Estimates for ideal, clean interfaces

Calculations on I-43d Cu15Si4(100) on Pn-3m SiC2N4(100) with ML-r2SCAN+rVV10 (remark: this method failed a lab check: work of separation) yield a W_sep of 0.92 J m⁻².